Learned estimates of DFT results for materials that may not exist (not calculations):

We ran ML-r2SCAN+rVV10 on non-crystalline Si₂₃B₂₄C₄₂N₁₁ (density 2.914 g/cm³) (remark: a learned potential made the glass) and found that its formation energy is 0.05 eV per atom.